Estimates, from a fitted model

ML-estimated melting point [K]:
Rb2SeBr6 875
SbS [C2/c] 865
Nb0.8Zr0.2C0.93 3545
Nd26In9Ir8 1217
CaPd2Bi2 1145
HgV2 1489
LaNb2ZnIr 1557
Cs2CuCl3.8B0.2 619